Machine-learning estimates, not calculations

compound  symmetry  system  functional  remark  result
CaF2  Fm-3m  La on Ca's site next to Ti on Ca's site  ML-estimated HSE06  -  binding energy E$_b$ for La$_{\mathrm{Ca}}^{•}$ + Ti$_{\mathrm{Ca}}^{••}$ -> (La$_{\mathrm{Ca}}$-Ti$_{\mathrm{Ca}}$)$^{•••}$ (positive if bound) -0.46 eV
ZrO2  P21/c  Be migration by the vacancy mechanism, monoclinic, on Zr's site, paired with a vacancy of Zr, charge -6  ML-predicted r2SCAN  -  migration barrier 1.85 eV
CuAu-I ordered InGaAs2  P-4m2  Hf on In's site next to S on As's site, an ordered alloy  ML-predicted HSE06  -  binding energy E$_b$ for Hf$_{\mathrm{In}}^{•}$ + S$_{\mathrm{As}}^{•}$ + 2 e⁻ -> (Hf$_{\mathrm{In}}$-S$_{\mathrm{As}}$)$^{×}$ (positive if bound) -0.19 eV
aluminium nitride  -  migration of the Sb interstitial, charge state +3  ML-predicted HSE06  -  migration barrier 2.02 eV
zinc-blende GaAs  F-43m  Na on Ga's site next to a vacancy of Ga  ML-HSE06  shallow levels aren't counted  acceptor ionization energy (0/-) 0.34 eV
cubic titanium(IV) carbide  #225  diffusion of the Pt$_{\mathrm{C}}$-V$_{\mathrm{C}}$ complex, rock-salt  ML-r2SCAN  -  migration barrier 4.6 eV
4H-carborundum  -  Ti$_{\mathrm{C}}$–Cu$_{\mathrm{i}}$ complex  estimated HSE06  -  binding energy E$_b$ for neutral pair from neutral constituents (positive if bound) 0.87 eV
magnesium monoxide  -  I$_{\mathrm{O}}$–Zn$_{\mathrm{Mg}}$ complex  estimated HSE06  -  binding energy E$_b$ for n-type limit, E$_F$ = E$_c$ (positive if bound) 1.22 eV